Within ML-DFT-r2SCAN, AsNi5SbZr2 (No. 119) is found to have a reflectance at a wavelength of 450 nm of 49 %.

Within ML-r2SCAN+rVV10 with HSE06 band edges, Pnma YCuS2(101) on Pa-3 MgSe2(110), fit 2 is found to have a CBM of YCuS2 relative to MgSe2 of 0.0 eV.

Within ML-DFT-PBEsol, Sr3CaFe8Ge8 (I4/mmm) is found to have a V/N of 17 Å³/atom.

Ag2B2O6Ti (No. 12) was studied in ML-r2SCAN shifted to the HSE06 gap, where its refractive index in the long-wavelength limit equals 2.0.